Estimated by a model fitted to DFT

hafnium dioxide (space group Pca2_1), interstitial H adjacent to Cd replacing Hf
functional: ML-HSE06
remark: shallow levels aren't counted
(2+/+) defect level above the top of the valence band: 0.34 eV

w-aluminum nitride, Ga replacing Al adjacent to As replacing N
functional: estimated HSE06
remark: shallow levels aren't counted
(3+/2+) defect level above the top of the valence band: 0.48 eV

α-aluminium oxide, interstitial Fe adjacent to interstitial Be
functional: estimated HSE06
remark: shallow levels aren't counted
(4+/3+) defect level above the top of the valence band: 2.61 eV

baddeleyite (zirconium oxide), Si replacing Zr adjacent to Re replacing Zr
functional: surrogate HSE06
remark: shallow levels aren't counted
acceptor ionization energy (0/-): 4.63 eV

beta-silicon nitride, Se replacing N adjacent to Hf replacing Si
functional: estimated HSE06
remark: shallow levels aren't counted
(2-/3-) defect level above the top of the valence band: 5.53 eV

diamond cubic silicon, interstitial vanadium adjacent to a substitutional Bi atom
functional: surrogate HSE06
remark: shallow levels aren't counted
(2+/+) defect level above the top of the valence band: 0.57 eV

A-type lanthanum(III) oxide, interstitial F adjacent to Ca replacing La
functional: ML-HSE06
remark: shallow levels aren't counted
acceptor ionization energy (0/-): 1.15 eV